Machine-learning estimates, not calculations

α-quartz SiO2, complex of a vacant oxygen site and a H_i interstitial by ML-estimated HSE06 → binding energy when E_F lies at the conduction band's bottom 0.14 eV
beta-Ga2O3 (C2/m), Sn on Ga's site next to interstitial vanadium (V, which isn't a vacancy) by ML-estimated HSE06 → binding energy (positive if they attract) (Sn_Ga(+1) + vanadium_i(+1) → Sn_Ga–vanadium_i(+2)) -0.39 eV
monoclinic HfO2 (P21/c), first-neighbour pair formed by Li at an interstitial site and an interstitial O atom by surrogate HSE06 → charge-conserving binding energy for Li_i(+1) + O_i(0) → Li_i–O_i(+1) 0.25 eV
HfZrO4 (Pc), Mg at a Zr site next to a N_i interstitial, an ordered alloy by surrogate HSE06 → neutral-state association energy 3.95 eV
wurtzite GaN, interstitial Cu next to interstitial F by ML-HSE06 → binding energy in the neutral charge state 3.45 eV
silicon, Al_Si-La_Si complex by surrogate HSE06 → binding energy (positive if they attract) (between neutral defects) 1.59 eV
wurtzite AlN (P63mc), Y on Al's site next to interstitial vanadium (V, which isn't a vacancy) by ML-predicted HSE → E_bind for Y_{Al}^× + vanadium_{i}^••• → (Y_{Al}–vanadium_{i})^••• (positive = bound) 0.31 eV
zinc-blende GaAs, I_As substitution paired with interstitial Mn by surrogate HSE06 → binding energy (positive if they attract) (I_As(+2) + Mn_i(+1) → I_As–Mn_i(+3)) -0.49 eV
θ-Al2O3, C_i-H_i pair by surrogate HSE06 → binding energy (positive if they attract) (C_i(+2) + H_i(+1) → C_i–H_i(+3)) -0.88 eV
CuAu-I ordered InGaAs2 (P-4m2), Nb occupying one Ga site adjacent to Ti substituting for In, an ordered alloy by ML-predicted HSE06 → binding energy (positive if they attract) (Nb_Ga(+2) + Ti_In(+1) → Nb_Ga–Ti_In(+3)) -0.48 eV
monoclinic ZrO2 (P21/c), complex of Nb substituting for Zr and a Li_i interstitial by ML-HSE06 → binding energy of the complex formed via Nb_Zr(+1) + Li_i(+1) → Nb_Zr–Li_i(+2) -0.05 eV
4H-SiC, antimony at a silicon site next to interstitial cobalt by surrogate HSE06 → charge-conserving binding energy for Sb_Si(+1) + Co_i(+1) → Sb_Si–Co_i(+2) -0.55 eV
tungstenite (WS2) (P63/mmc), Be substituting for W paired with a V_W vacancy by ML-HSE06 → pair binding energy (Be_W(-1) + v_W(-1) → Be_W–v_W(-2)) 1 eV
tetragonal SrTiO3 (I4/mcm), Al_Ti-Ga_Ti pair by ML-estimated HSE06 → fixed-charge binding energy for Al_Ti(-1) + Ga_Ti(+1) → Al_Ti–Ga_Ti(0) 0.53 eV
zinc-blende ZnS, Ge occupying one Zn site next to Ge substituting for Zn by ML-HSE06 → binding energy (positive if they attract) (Ge_Zn(0) + Ge_Zn(0) → Ge_Zn–Ge_Zn(0)) 0.32 eV